Estimates, from a fitted model

Regarding SrPt4Ag0.1In1.9 (I4/mcm, tetragonal), its ML-estimated unit-cell parameter a is 7.2 Angstrom.
The reference value for the ML-estimated a lattice parameter of Ca0.4Ba0.6Co1.469Ni0.391As2 (space group I4/mmm) is 4.11 angstroms.
Specification: ML-estimated lattice parameter a of BaCr2Pt2 [I4/mmm], 4.633 Å
Sample: KBa (Pm-3m, cubic). Known ML-estimated lattice parameter a: 0.528 nm.